Estimated by a model fitted to DFT

1. anatase TiO2, interstitial chromium (Cr_i) diffusion, q=+1: surrogate DFT (r2SCAN) migration barrier 0.96 eV
2. alpha-Al2O3 (space group R-3c), Se on O's site next to Si on Al's site: surrogate hybrid DFT (HSE06) Eb (Se_O⁰ + Si_Al³⁻ -> (Se_O-Si_Al)³⁻, positive = bound) 1.26 eV
3. beta-Ga2O3, Sn_Ga–Ni_i pair: surrogate hybrid DFT (HSE06) Eb (Sn_Ga¹⁺ + Ni_i²⁺ -> (Sn_Ga-Ni_i)³⁺, positive = bound) -0.97 eV
4. ZnGaInO4 (space group P2/m), S_O–V_O pair, alloy with ordered site occupancy: ML-hybrid DFT (HSE06) Eb (S_O⁰ + V_O²⁺ -> (S_O-V_O)²⁺, positive = bound) 0.46 eV
5. low quartz (SiO2), V_O–H_i pair: ML-estimated hybrid DFT (HSE06) (remark: shallow levels aren't counted) (3+/1+) charge transition level above the VBM 1.3 eV
6. wurtzite GaN, Sb_Ga–Ga_i pair: ML-hybrid DFT (HSE06) (remark: shallow levels aren't counted) (2+/1+) charge transition level above the VBM 2.7 eV
7. wurtzite AlN, As_N–Zn_Al pair: surrogate hybrid DFT (HSE06) (remark: shallow levels aren't counted) (1+/0) charge transition level above the VBM 1.41 eV
8. ferroelectric orthorhombic HfO2, Be_Hf–Mn_Hf pair: ML-hybrid DFT (HSE06) Eb (Be_Hf¹⁺ + Mn_Hf¹⁺ -> (Be_Hf-Mn_Hf)²⁺, positive = bound) 0.74 eV